Estimated by a model fitted to DFT

Crystal  Method  Remark  Work of separation [J/m²]
V3B2(201) [P4/mbm] grown on Ta2Se3(10-1) [P21/m]  estimated r2SCAN+rVV10  -  1.68
P6/mmm SrPd5(11-21) on Pmmn TaNi3(100)  estimated r2SCAN+rVV10  -  3.75
PdCu3(100) [Pm-3m] grown on GaP(100) [F-43m]  estimated r2SCAN+rVV10  this method failed a lab check: work of separation  2.86
AlInN2(100) [Pmc21] [wurtzite (11-20)] grown on K2Te(110) [Fm-3m]  estimated r2SCAN+rVV10  -  0.63
AlO2H(100) [Pnma] grown on SrAgP(10-10) [P63/mmc]  estimated r2SCAN+rVV10  -  0.44
Cd(0001) [P63/mmc] grown on Nb5Ge3(101) [I4/mcm]  estimated r2SCAN+rVV10  -  2.18
Ba2ZnN2(110) [I4/mmm] grown on InAs(110) [F-43m]  estimated r2SCAN+rVV10  -  0.98
Nb2C(011) [Pnma] grown on CrB4(100) [Pnnm]  estimated r2SCAN+rVV10  -  4.51
Ir2Si(001) [Pnma] grown on Tm(0001) [P63/mmc]  estimated r2SCAN+rVV10  -  4.73
ScPt3(110) [Pm-3m] grown on IrO2(100) [P42/mnm]  estimated r2SCAN+rVV10  -  3.18
Mo(110) [Im-3m] grown on ScTe(10-10) [P63/mmc]  estimated r2SCAN+rVV10  -  1.51
Fd-3m LiGa(110) on Fm-3m PbSe(110)  estimated r2SCAN+rVV10  this method failed a lab check: work of separation  1.04
Li2Se(110) [Fm-3m] grown on KCuO2(110) [Cmcm]  estimated r2SCAN+rVV10  -  0.56
Ni3N(0001) [P6322] grown on TiAl3(001) [I4/mmm]  estimated r2SCAN+rVV10  -  4.53
ScRh3(100) [Pm-3m] grown on Cu2ZnGeTe4(001) [I-4]  estimated r2SCAN+rVV10  this method failed a lab check: work of separation  3.03
Ni(111) on diamond-type C(110)  estimated r2SCAN+rVV10  this method failed its lab check  4.65
K2Se3(100) [Cmc21] grown on InAs(110) [F-43m]  estimated r2SCAN+rVV10  -  0.63
LaGa2(0001) [P6/mmm] grown on LaNi2(111) [Fd-3m]  estimated r2SCAN+rVV10  -  2.29
Pd(001) on CaO(110)  estimated r2SCAN+rVV10  this method failed a lab check: a work of adhesion's change between two substrates  1.7
Cd(10-10) [P63/mmc] grown on MgF2(100) [P42/mnm]  estimated r2SCAN+rVV10  this method failed a lab check: work of separation  0.31
MgB2(10-10) [P6/mmm] grown on Nb3B4(001) [Immm]  estimated r2SCAN+rVV10  -  5.12
Ti3B4(001) [Immm] grown on MnPS3(001) [C2/m]  estimated r2SCAN+rVV10  this method failed a lab check: work of separation  2.13
K2SnCl6(110) [Fm-3m] grown on ThO2(110) [Fm-3m]  estimated r2SCAN+rVV10  -  0.37
Al3Sc(111) on N-ended TaN(11−21) (ε-TaN structure)  estimated r2SCAN+rVV10  this method has passed no lab check, and failed one on pairs that react  2.6